A (2 0 -1)-oriented surface of Mg3Pd(OH)6Cl2 (C2/m, monoclinic) (from the bulk band edges) was studied in ML-r2SCAN+rVV10, where its ionization potential (IP) equals 6.10 eV.

Within ML-HSE06, a (0 0 1)-oriented surface of GeSe2O5 (C2/c, monoclinic) (from the bulk band edges) is found to have an ionization potential (IP) of 6.82 eV.

A (2 0 -1)-oriented surface of Ag2VSe2(PSe4) (C2/m, monoclinic) (from the bulk band edges) was studied in ML-r²SCAN, where its ionization potential (IP) equals 5.34 eV.

A (-1 1 1)-oriented surface of Ca(OH)I·4H2O (P-1, triclinic) (from the bulk band edges) was studied in ML-r2SCAN+rVV10, where its ionization potential (IP) equals 6.13 eV.

A (1 0 1)-oriented surface of CdZnTe2 (I-42d, tetragonal) (from the bulk band edges) was studied in ML-HSE06, where its ionization potential (IP) equals 5.79 eV.

Within ML-r2SCAN+rVV10, a (1 0 0)-oriented surface of SrCaMgAsP (Cmc2_1, orthorhombic) (from the bulk band edges) is found to have an ionization potential (IP) of 4.01 eV.

The (010) surface of CoSn2F6 (P-1) (from the bulk band edges) was studied in ML-r2SCAN+rVV10, where its ionization potential (IP) equals 5.95 eV.

Within ML-r²SCAN, a (1 2 0)-oriented surface of rubidium selenate (Rb2SeO4) (Pnma, orthorhombic) (from the bulk band edges) is found to have an ionization potential (IP) of 6.85 eV.

Within ML-r²SCAN, a (0 0 1)-oriented surface of Ba2Fe2OSe2F2 (I4/mmm, tetragonal) (from the bulk band edges) is found to have an ionization potential (IP) of 4.57 eV.

A (0 0 1)-oriented surface of ZrSnSi2O7 (C2, monoclinic) (from the bulk band edges) was studied in ML-HSE06, where its ionization potential (IP) equals 7.15 eV.

Within ML-r²SCAN, a (1 0 0)-oriented surface of CaGa2TeO6 (C2/c, monoclinic) (from the bulk band edges) is found to have an ionization potential (IP) of 5.86 eV.

Within ML-HSE06, a (0 1 0)-oriented surface of As3P4 (Fdd2, orthorhombic) (from the bulk band edges) is found to have an ionization potential (IP) of 5.54 eV.

Within ML-r²SCAN, a (01-12)-oriented surface of barium hexafluoroiridate(IV) (BaIrF6) (R-3, rhombohedral) (from the bulk band edges) is found to have an ionization potential (IP) of 6.78 eV.

Within ML-HSE06, a (0 1 0)-oriented surface of chlorate of potash (KClO3) (Pnma, orthorhombic) (from the bulk band edges) is found to have an ionization potential (IP) of 7.92 eV.

Within ML-HSE06, a (1 1 0)-oriented surface of Bi2TeO6 (Cmce, orthorhombic) (from the bulk band edges) is found to have an ionization potential (IP) of 7.47 eV.

Within ML-HSE06, a (1 2 1)-oriented surface of SZO (SrZrO3) (P4_2/m, tetragonal) (from the bulk band edges) is found to have an ionization potential (IP) of 6.99 eV.